Values estimated by a neural network for real and hypothetical materials (not calculations):

According to ML-r2SCAN, LaNbO4 (space group P2/c) has a phonon free energy Fph(200 K) of 52.6 meV/atom.